Surrogate-model predictions

When Be_Al-C_Al in alpha-Al₂O₃ [R-3c, #167] is calculated with estimated HSE06, the pair binding energy for Be_Al¹⁻ + C_Al⁰ -> (Be_Al–C_Al)¹⁻ (energy cost of separating the pair) is 0.51 eV.
When Beᵢ-Clᵢ in hexagonal GaN is calculated with surrogate HSE06, the pair binding energy for Beᵢ²⁺ + Clᵢ¹⁻ -> (Beᵢ–Clᵢ)¹⁺ (energy cost of separating the pair) is 1.6 eV.
We ran ML-estimated HSE06 on Br_O-Oᵢ in quartz (SiO₂) [P3₂21, #154] and found that its pair binding energy for Br_O¹⁺ + Oᵢ¹⁺ -> (Br_O–Oᵢ)²⁺ (energy cost of separating the pair) is -0.5 eV.
We ran ML-predicted HSE06 on Ge on Mg's site next to Sc on Mg's site in MgO [Fm-3m] and found that its pair binding energy for Fermi energy at mid-gap (energy cost of separating the pair) is -0.77 eV.
When As_C-W_C in 4H-SiC is calculated with ML-estimated HSE06, the pair binding energy for As_C¹⁺ + W_C¹⁺ -> (As_C–W_C)²⁺ (energy cost of separating the pair) is -0.36 eV.
We ran ML-HSE06 on C_Ti-In_Ti in rutile (TiO₂) and found that its pair binding energy for C_Ti¹⁺ + In_Ti¹⁻ -> (C_Ti–In_Ti)⁰ (energy cost of separating the pair) is 0.4 eV.
We ran ML-predicted HSE06 on Hf on Ti's site next to K on Ti's site in tetragonal SrTiO3 [I4/mcm] and found that its pair binding energy for Fermi energy at mid-gap (energy cost of separating the pair) is -0.12 eV.
We ran ML-estimated HSE06 on As on Zn's site next to Be on Zn's site in InGaZnO4 [P2/m] (an ordered alloy) and found that its pair binding energy for Fermi energy at mid-gap (energy cost of separating the pair) is 0.24 eV.
When Hf_La-S_O in rhombohedral LaAlO₃ is calculated with ML-estimated HSE06, the pair binding energy for Hf_La¹⁺ + S_O⁴⁺ -> (Hf_La–S_O)⁵⁺ (energy cost of separating the pair) is 0.27 eV.
We ran ML-predicted HSE06 on Nb_Hf-P_O in m-HfO₂ and found that its pair binding energy for neutral pair from neutral constituents (energy cost of separating the pair) is 2.35 eV.
When As_In-Fᵢ in c-In₂O₃ is calculated with ML-HSE06, the pair binding energy for neutral pair from neutral constituents (energy cost of separating the pair) is 2.01 eV.
When Mo_In-Si_P in ZB InP is calculated with ML-HSE06, the pair binding energy for Fermi energy at the valence band edge (energy cost of separating the pair) is 1.27 eV.
When Ag_Cd-Br_Te in zinc-blende CdTe [F-43m, #216] is calculated with ML-predicted HSE06, the pair binding energy for Fermi energy at the valence band edge (energy cost of separating the pair) is 0.39 eV.
We ran surrogate HSE06 on Ga_N-Sn_Si in sinoite (Si₂N₂O) and found that its pair binding energy for Ga_N⁰ + Sn_Si⁰ -> (Ga_N–Sn_Si)⁰ (energy cost of separating the pair) is 0.64 eV.
When Ta_Ga-Oᵢ in β-Ga₂O₃ [C2/m, #12] is calculated with ML-HSE06, the pair binding energy for Ta_Ga²⁺ + Oᵢ²⁻ -> (Ta_Ga–Oᵢ)⁰ (energy cost of separating the pair) is 2.87 eV.
We ran estimated HSE06 on F_S-Mg_Mo in 2H-MoS₂ [P6₃/mmc, #194] and found that its pair binding energy for F_S⁰ + Mg_Mo²⁻ -> (F_S–Mg_Mo)²⁻ (energy cost of separating the pair) is 1.92 eV.
We ran estimated HSE06 on F_O-Naᵢ in rutile GeO₂ [P4₂/mnm, #136] and found that its pair binding energy for Fermi energy at the valence band edge (energy cost of separating the pair) is -0.3 eV.
We ran ML-estimated HSE06 on Mg_W-Si_W in tungstenite (WS₂) [P6₃/mmc, #194] and found that its pair binding energy for Mg_W¹⁻ + Si_W¹⁻ -> (Mg_W–Si_W)²⁻ (energy cost of separating the pair) is 0.61 eV.
We ran ML-HSE06 on Nb_B-Feᵢ in c-BN and found that its pair binding energy for Nb_B⁰ + Feᵢ¹⁺ -> (Nb_B–Feᵢ)¹⁺ (energy cost of separating the pair) is 1.24 eV.
We ran estimated HSE06 on a defect pair of a substitutional S impurity at the O site and vanadium at an interstitial site in monoclinic ZrO₂ [P2₁/c, #14] and found that its pair binding energy for S_O⁰ + vanadiumᵢ¹⁺ -> (S_O–vanadiumᵢ)¹⁺ (energy cost of separating the pair) is 0.41 eV.
We ran estimated HSE06 on Br_F-Oᵢ in CaF₂ [Fm-3m, #225] and found that its pair binding energy for Fermi energy at mid-gap (energy cost of separating the pair) is 0.69 eV.
We ran estimated HSE06 on As on Se's site next to Sr on W's site in 2H-WSe2 [P63/mmc] and found that its pair binding energy for neutral pair from neutral constituents (energy cost of separating the pair) is 0.7 eV.
We ran ML-estimated HSE06 on Ca on Si's site next to Re on Si's site in beta-Si3N4 [P63/m] and found that its pair binding energy for Ca_Si⁰ + Re_Si²⁺ -> (Ca_Si–Re_Si)²⁺ (energy cost of separating the pair) is 0.83 eV.
When S_P-Beᵢ in 3C-GaP is calculated with estimated HSE06, the pair binding energy for Fermi energy at the conduction band edge (energy cost of separating the pair) is 0.32 eV.
When Be_C-Cl_C in diamond (C) is calculated with ML-estimated HSE06, the pair binding energy for Be_C¹⁻ + Cl_C³⁺ -> (Be_C–Cl_C)²⁺ (energy cost of separating the pair) is 5.02 eV.
We ran estimated HSE06 on V_Si-Liᵢ in zinc-blende Si₀.₅Ge₀.₅ (long-range-ordered alloy) and found that its pair binding energy for V_Si³⁻ + Liᵢ¹⁺ -> (V_Si–Liᵢ)²⁻ (energy cost of separating the pair) is 1.64 eV.
We ran surrogate HSE06 on Se_Ge-Zn_Ge in diamond-cubic Ge and found that its pair binding energy for neutral pair from neutral constituents (energy cost of separating the pair) is 3.11 eV.
We ran ML-HSE06 on Sb_Si-Se_Si in Si-I and found that its pair binding energy for Sb_Si¹⁺ + Se_Si⁰ + e⁻ -> (Sb_Si–Se_Si)⁰ (energy cost of separating the pair) is 0.78 eV.
We ran ML-estimated HSE06 on Hf_Y-Cuᵢ in cubic Y₂O₃ [Ia-3, #206] and found that its pair binding energy for Hf_Y¹⁻ + Cuᵢ¹⁻ -> (Hf_Y–Cuᵢ)²⁻ (energy cost of separating the pair) is 0.29 eV.
We ran ML-HSE06 on Ti_Cu-Feᵢ in cuprite Cu₂O and found that its pair binding energy for Ti_Cu⁰ + Feᵢ⁰ -> (Ti_Cu–Feᵢ)⁰ (energy cost of separating the pair) is 0.7 eV.
When Be_Si-Lu_Hf in zircon-type HfSiO₄ is calculated with ML-estimated HSE06, the pair binding energy for neutral pair from neutral constituents (energy cost of separating the pair) is 1.1 eV.
We ran surrogate HSE06 on Al on Si's site next to Re on Si's site in ZrSiO4 [I41/amd] and found that its pair binding energy for neutral pair from neutral constituents (energy cost of separating the pair) is 4.03 eV.